{"formula": "In0.5Al0.3125Ga0.1875P/Al0.0625Ga0.9375As on GaP(001)", "xc": "ML-HSE06 + spin-orbit coupling", "remark": "this method failed a lab check", "valence band offset of In0.5Al0.3125Ga0.1875P with respect to Al0.0625Ga0.9375As [eV]": -0.7}
{"formula": "BiU2S6", "sg": "P-3", "xc": "ML-hybrid DFT (HSE06)", "estimated band-gap energy [eV]": 1.7}